Approximate values: calculated results with some random noise added.

For Si-vacancy-assisted migration of Si-site Ge in 3C-carborundum (charge state 0, unpaired electrons: 2), the energy of the highest saddle point for an impurity jump expected from approximate r2SCAN is about 4.58 eV.
Here the energy of the highest saddle point for an impurity jump for W-vacancy-assisted migration of W-site Zr in wolfram is given by approximate r2SCAN as 1.28 eV.
Estimated energy of the highest saddle point for an impurity jump for Si-vacancy-assisted migration of Si-site B in elemental silicon (charge state -1, unpaired electrons: 2) (approximate HSE06): 1.9 eV.
The entry for Zn-vacancy-assisted migration of Zn-site Ga in zinc-blende ZnS (charge state -1) records the approximate r2SCAN energy of the highest saddle point for an impurity jump as 1.41 eV.
Property: energy of the highest saddle point for an impurity jump; system: Te-vacancy-assisted migration of Te-site As in zinc telluride (charge state -1); approximate r2SCAN value: about 2.3 eV.
Result for Sn migration by the vacancy mechanism in ZnO (P63mc, wurtzite, on Zn's site, paired with a vacancy of Zn, charge 0), approximate r2SCAN level, energy of the highest saddle point for an impurity jump: about 1.53 eV.
Applied to Se migration by the vacancy mechanism in GaAs (F-43m, zinc-blende, on As's site, paired with a vacancy of As, charge -2), approximate HSE06 gives the energy of the highest saddle point for an impurity jump as 2.89 eV.
The approximate HSE06 data give the energy of the highest saddle point for an impurity jump for La-vacancy-assisted migration of La-site Zn in hexagonal lanthanum sesquioxide (charge state -4) (remark: The guest and the vacancy have formal charges of one sign, so they may repel, and be kept together only by the definition) as about 0.5 eV.
Going by approximate r2SCAN, the energy of the highest saddle point for an impurity jump for Ni-vacancy-assisted migration of Ni-site Re in fluorite-type nickel disilicide (remark: The final single points moved r2SCAN's barrier by +0.30 eV, so it depends on the k-points, or on which electronic state a run finds; In r2SCAN the search met a form with two or more host atoms on other elements' sites, 2.6 eV under the path's top; The r2SCAN search in 96 sites also met a path whose top is at only about 2.8 eV) should be 5.14 eV.
Based on approximate r2SCAN, the energy of the highest saddle point for an impurity jump for Al-vacancy-assisted migration of Al-site In in aluminium is estimated at 0.37 eV.
Within approximate r2SCAN, the energy of the highest saddle point for an impurity jump for Si-vacancy-assisted migration of Si-site S in 3C-carborundum (charge state 0, unpaired electrons: 2) comes to about 1.8 eV.
The approximate r2SCAN data give the energy of the highest saddle point for an impurity jump for Cu migration by the vacancy mechanism in Al (Fm-3m, fcc, on Al's site, paired with a vacancy of Al) as 0.54 eV.
With exchange and correlation described by approximate r2SCAN, the energy of the highest saddle point for an impurity jump for Fe migration by the vacancy mechanism in InP (F-43m, zinc-blende, on In's site, paired with a vacancy of In, charge -3, unpaired electrons: 5) is about 1.05 eV.
[approximate HSE06] The energy of the highest saddle point for an impurity jump for Al-vacancy-assisted migration of Al-site Be in corundum aluminum(III) oxide (charge state -4) (remark: The guest and the vacancy have formal charges of one sign, so they may repel, and be kept together only by the definition) is 1.06 eV.
The energy of the highest saddle point for an impurity jump for Ge migration by the vacancy mechanism in Co (P63/mmc, hcp, on Co's site, paired with a vacancy of Co), according to approximate r2SCAN, is about 0.40 eV.
In this work, the energy of the highest saddle point for an impurity jump for Si migration by the vacancy mechanism in ZnSe (F-43m, zinc-blende, on Zn's site, paired with a vacancy of Zn, charge 0) at the approximate HSE06 level is 1.8 eV.
The approximate r2SCAN prediction for the energy of the highest saddle point for an impurity jump of Ti-vacancy-assisted migration of Ti-site Mn in rock-salt titanium(IV) carbide (remark: The search reached its limit of time before it had tried every likely hop, so a lower path is likelier than usual; The C atoms round a vacancy of Ti can bond to each other in many ways, of which a search meets only some) is about 4.32 eV.
